crystal  symmetry  method  energy distance to the next-lowest conduction band with the same spin orientation [eV]
As$_3$Cr$_3$MgO$_{13}$  P2$_1$/m  ML-r2SCAN+U  0.09
Ba7Mn4O15  P21/c  ML-r2SCAN+U  0.00